Rough figures, taken from calculations and perturbed at random.

[approximate HSE06] The dopant energy at the interface relative to that in bulk In0.5Ga0.5P for a substitutional Te impurity (As or P site) at the In0.5Ga0.5P/GaAs(001) interface (1.56×10¹⁴ per cm²) is 0.01 eV.
Within approximate r2SCAN, the dopant energy at the interface relative to that in bulk In0.5Al0.5P for N replacing P at the interface between In0.5Al0.5P and the In0.5Ga0.5P(001) substrate (0.78×10¹⁴ per cm²) comes to about -0.1 eV.
The approximate HSE06+SOC value of the dopant segregation energy referenced to the bulk for As substituting for Si in plane 5 (site 2, 4 Si neighbors) at the a-Hf0.50Si0.50/Si interface, sample 2 is -0.52 eV.
Within the approximate HSE06 approximation, the barrier to long-range migration in three dimensions for vanadium diffusing interstitially in zinc-blende BAs (singly positive, unpaired electrons: 2) takes the value 2.76 eV.
In the case of monolayer CdPSe3 stacked on monolayer WTe2, the conduction band lineup (top layer measured from the bottom layer) from approximate r²SCAN+rVV10 with HSE06 band edges is -0.63 eV.
According to approximate r2SCAN, the migration barrier in the (0 0 1) plane for Pd diffusing interstitially in AlN (aluminum nitride) (net charge 0) equals about 1.4 eV.
Estimated barrier to long-range migration in three dimensions for Zr migration by the interstitial mechanism in InP (F-43m, zinc-blende, charge +4) (approximate r2SCAN): about 2.37 eV.
As for monolayer BN stacked on monolayer Ca(OH)2, the conduction band lineup (top layer measured from the bottom layer) with approximate r²SCAN+rVV10 with HSE06 band edges comes out at about -0.02 eV.
Using approximate HSE06, we find that the pairing energy (energy released on pairing) for neutral pair from neutral constituents for Hf at the Al position neighboring O at the N position (HfAl–ON) in AlN (aluminum nitride) is 2.15 eV.
Within approximate HSE06, the metastable E_c − ε(+4/+3) for N at the O position neighboring Si at the Al position (NO–SiAl) in rhombohedral perovskite AlLaO3 comes to 4.1 eV.
Approximate r²SCAN+rVV10 with HSE06 band edges puts the conduction band lineup (top layer measured from the bottom layer) for monolayer phosphorene stacked on monolayer GaSe at about -0.5 eV.
Result for amorphous Y0.8Ga0.2O0.91N0.39 on 4H-SiC (remark: a learned potential made the glass; this method failed a lab check: barrier for electrons), approximate r²SCAN with hybrid band edges level, conduction band lineup (insulator measured from the semiconductor): about -0.61 eV.
